Estimates, from a fitted model

Table. ML-estimated bandgap [eV].
SiC₀.₉₈N₀.₀₂, 2.72
cadmium sulfide CdS₃, 2.30
Cs₂SnBr₅.₁₇Cl₀.₈₃, 3.09
CuYSiSe₄, 2.05
Hg₃P₂ (mercuric phosphide), 0.66
cesium gadolinium iodide CsGdI₄, 3.66
CsSn₀.₁₃Ge₀.₈₇Br₃, 2.36
Ca₀.₉Mn₀.₁Li₄SO₆, 5.56
KNa0.92Ag0.08TiO3 (C2/c), 3.46
BaAu1.8B0.2SnS4, 2.00
LaSeCl, 2.59
terbium indium iron selenide TbInFe₂Se₅, 0.80
Ba₁.₆₇₄Sr₀.₀₅H₂.₄₄₇Br, 3.16
Sb₂S₂.₈₃Se₀.₁₇, 1.60
barium lithium vanadium oxide BaLi₂V₄O₁₂, 2.71
Nd2Cr0.45S2.55O12, 3.37